We study Zr2Tb2O7, whose ML-estimated linear thermal expansion coefficient is 9.4 ×10⁻⁶ K⁻¹.

We study La2C3O9, whose ML-estimated linear thermal expansion coefficient is 8.9 ×10⁻⁶ K⁻¹.